Surrogate-model predictions

We ran surrogate r²SCAN+rVV10 on I4/mmm Mn2Au(001) on P63/mmc Sm(0001) and found that its work of separation is 2.63 J/m². We ran surrogate r²SCAN+rVV10 on P63/mmc Pm(0001) on R-3c Cr2O3(01-12) (remark: this method failed a lab check: work of separation) and found that its work of separation is 2.35 J/m². We ran surrogate r²SCAN+rVV10 on P4/nmm TaMoN(001) on R-3c CaCO3(10-14) (remark: this method failed a lab check: work of separation) and found that its work of separation is 1.01 J/m². We ran surrogate r²SCAN+rVV10 on cubic ScPt₃(111) deposited on rhombohedral CdCl₂(0001) (remark: this method failed a lab check: work of separation) and found that its work of separation is 0.5 J/m². We ran surrogate r²SCAN+rVV10 on 4H-CdBr₂(0001) [4H polytype] deposited on hexagonal BN(0001) and found that its work of separation is 0.26 J/m². We ran surrogate r²SCAN+rVV10 on monoclinic Ba₂Bi₂O₅(101̄) deposited on rhombohedral Ge₄As₂Te₇(0001) and found that its work of separation is 0.33 J/m². We ran surrogate r²SCAN+rVV10 on monoclinic BiO₂(111) deposited on orthorhombic PbCl₂(001) and found that its work of separation is 0.55 J/m². We ran surrogate r²SCAN+rVV10 on cubic YSe(100) deposited on hexagonal ZrB₂(0001) and found that its work of separation is 3.22 J/m².